Estimated by a model fitted to DFT

When Ba_W-Oᵢ in 2H-WSe₂ is calculated with surrogate HSE06 hybrid DFT, the pair binding energy (energy released on pairing) for (Ba_W-Oᵢ)³⁻ from Ba_W³⁻ + Oᵢ⁰ is 0.51 eV.